Machine-learning estimates, not calculations

Formula	Functional	Remark	Interfacial work of separation [J/m2]
N-terminated Ta2N(11−21) (ε-Fe2N type) covered by W(110)	ML-estimated r²SCAN+rVV10	this method has passed no lab check, and failed one on pairs that react	3.93